Estimates, from a fitted model

For each compound: ML-estimated band gap [eV]; ML-estimated Debye θ [K]; ML-estimated electronic dielectric constant; ML-estimated formation enthalpy [eV per atom]
Cs₂Ga₂B₁.₉Sb₀.₁O₇ | 4.91, 280, 2.58, -2.42
Na₀.₅Sn₀.₀₃Pb₁.₇₅Ge₀.₉₇S₄ | 2.03, 195, 7.3, -0.59
Na₃NbS₄ | 2.97, 244, 4.41, -1.27
NaPr₀.₀₈Al₀.₉₂Si₂O₆ | 8.10, 743, 2.70, -3.17
Sc4Se3P0.12S2.88 (Pnma) | 1.68, 331, 7.8, -2.01
tetragonal BaBiClS₂ (No. 129) | 1.48, 195, 7.0, -1.51
orthorhombic NaSiAsO₄ (No. 58) | 5.05, 430, 2.78, -2.34
monoclinic Sr₂Ag₃TaO₆ (No. 12) | 2.99, 264, 4.39, -2.08
Mg₀.₁₁Zn₀.₈₉Ga₂O₄ | 4.56, 551, 3.54, -2.22
BErSe3 (C2/c) | 2.00, 228, 6.7, -1.15
RbDyTe₄ | 0.94, 170, 9.0, -1.05
Y₂Mg₂Fe₄Cu₂O₁₃ | 1.53, 503, 5.0, -2.29
CuGa₀.₅₇Cr₀.₄₃O₂ | 2.91, 461, 5.3, -1.66
Lu₂Ni₀.₉₅Zn₀.₀₅MnO₆ | 1.65, 416, 5.3, -2.81
Hf₆Zn₉N₁₄ | 2.38, 428, 7.1, -1.02
K₂CuCl₄ | 1.91, 189, 3.07, -1.65